# Neural-network predictions (not simulated directly)

Sc2O3 (Pbcn), (010) surface; ML-r2SCAN+U; surface energy: 1.5 J m-2
monolayer MoSe2 on VN(100); ML-r2SCAN+rVV10; Wad (unrelaxed): 0.6 J m-2